Machine-learning estimates, not calculations

cubic Cs2GeF6 (111)/rhombohedral MoS2 (0001)
functional: surrogate r2SCAN+rVV10
interface separation energy: 0.19 J m⁻²

R-3m Ca2Pt3O8(0001) on Fm-3m ZrO2(111)
functional: surrogate r2SCAN+rVV10
interface separation energy: 0.64 J m⁻²